Approximate values: calculated results with some random noise added.

For the barrier height for holes going from MgBe₂N₂ to B₆P of P-3m1 MgBe2N2(0001) on R-3m B6P(0001), approximate r2SCAN+rVV10 with HSE06 band edges yields -3.66 eV.
Density functional theory with approximate r2SCAN meta-GGA puts the migration barrier within the (0 0 1) plane for C migration by the interstitial mechanism in Co (P63/mmc, hcp) at 1.6 eV.
Note on Si on Al's site next to a vacancy of O in theta-Al2O3 (C2/m) (remark: Si_Al–v_O(-4) can rearrange into a lower defect; some electrons of Si_Al–v_O(-4) may be the host's own; Si_Al–v_O(-4) may not be converged): complex binding energy (Si_Al[-1] + Vac_O[-1] + 2 e⁻ → (Si_Al-Vac_O)[-4], energy released on pairing) with approximate HSE06 hybrid DFT is 1.24 eV.
At the approximate HSE06 hybrid DFT level, the (+2/+1) defect level below the bottom of the conduction band for Ge on Al's site next to a vacancy of Al in wurtzite AlN (P63mc) is 5.67 eV.
In the case of a Σ13(134) boundary in molybdenum with oxygen occupying interstice 3, the host atom at the loose site replaced by carbon and the one at the tight site removed, the segregation energy normalized by the number of defects from approximate r2SCAN (VASP, on a learned potential's structure, cutoff ev: 450, mesh ang: 32, relaxed ang: 5, semicore: True) is about -1.6 eV.
Approximate r2SCAN meta-GGA predicts the segregation energy normalized by the number of defects for a (10-11) grain boundary in Ru with S for its roomy atom to be -0.48 eV.
Evaluating the barrier height for electrons going from ZrNI to InSe for InSe on ZrNI with approximate r2SCAN+rVV10 with HSE06 band edges gives about 0.1 eV.
Turning to the (Si_In + Zn_In) complex in bixbyite diindium trioxide, the approximate HSE06 hybrid DFT complex binding energy (neutral pair from neutral constituents, energy released on pairing) amounts to about 2.60 eV.
If approximate r2SCAN meta-GGA is used for Sn in Ti at 600 K, the resulting segregation free energy at grain boundaries (ΔF_seg) is about -0.25 eV.
